Task: estimate the ML-r2SCAN+U shifted to the HSE06 gap result for monoclinic Al₂MnSr₂Si₃O₁₃ (space group P2₁/m).
Answer: Δn (long-wavelength limit) 0.064

Task: estimate the ML-DFT-r2SCAN result for tetragonal ZnAgSc (space group P4/nmm).
Answer: ω_p,max 3.97 eV

Q: What does ML-DFT-r2SCAN give for rhombohedral AuPd₃Ga₄ (space group R-3m)?
A: The minimum reflectance of the dip is 54.8 %.

Task: estimate the ML-DFT-r2SCAN result for rhombohedral Ti₂Hf₈Ca₂N₁₁ (space group R3m).
Answer: atomic volume 11.7 Å³ per atom

Q: What does ML-DFT-r2SCAN give for tetragonal AlZrSc (space group I4mm)?
A: The ρλ figure of merit along the worst transport axis is 28.6 ×10⁻¹⁶ Ω m².

Task: estimate the ML-r2SCAN+U result for monoclinic PtFe₃In₃O₈ (space group C2/m).
Answer: logarithmic volume derivative of the magnetic moment 0.11

Q: What does ML-DFT-HSE06 give for monoclinic HgAg₂SiTe₂S₂ (space group P2/c)?
A: The refractive index anisotropy (Δn) is 0.266.

Task: estimate the ML-r2SCAN+rVV10 result for tetragonal AuCr₃Sr₂Sb₄ (space group P-4m2).
Answer: ρλ 34.0 ×10⁻¹⁶ Ω m²

Task: estimate the ML-HSE06, of the electrons alone, at long wavelengths result for ScBO3 (space group R-3c).
Answer: refractive index anisotropy (Δn) 0.079

Task: estimate the ML-DFT-HSE06 result for tetragonal HfLi₂Rb₂O₄ (space group P4₂/mcm).
Answer: magnetization M 0.000 μB per atom

Task: estimate the ML-DFT-r2SCAN result for monoclinic Au₅AgSi₆ (space group C2/m).
Answer: first (lowest) plasmon energy 14.8 eV

Task: estimate the ML-DFT-r2SCAN result for orthorhombic Ga₄RhNiLa₂ (space group Amm2).
Answer: absorption cross section per unit volume of a small sphere in water from 400 to 700 nm 16.3 μm²/μm³

Task: estimate the ML-DFT-r2SCAN result for tetragonal NiIr₂Rh₃ (space group P4/mmm).
Answer: interband part of Im ε(ω) at a photon energy of 0.5 eV 214

Q: What does ML-r2SCAN+rVV10 with HSE06 band edges give for a film of Fm-3m BaTe (100) on C2/m HgCdO₂ (11-1)?
A: The electron barrier from HgCdO₂ into BaTe is 1.54 eV.

Q: What does ML-DFT-r2SCAN give for monoclinic SnZn₂Ca₂ (space group C2/m)?
A: The reflectance at 650 nm is 54.8 %.

Q: What does ML-DFT-r2SCAN give for orthorhombic OsCuSc₃Mg₂Hf (space group Cmmm)?
A: The optical dielectric constant (real part, 633 nm) is -2.1.